* a-Si₀.₅₂Y₀.₄₂Al₀.₀₆O₁.₁₅₃N₀.₄₀₅: ML-r²SCAN (remark: a learned potential made the glass) per-atom formation energy -2.8 eV/atom
* amorphous As68Sr25Ti7 oxynitride with 13% N: ML-r²SCAN (remark: a learned potential made the glass) per-atom formation energy -2.1 eV/atom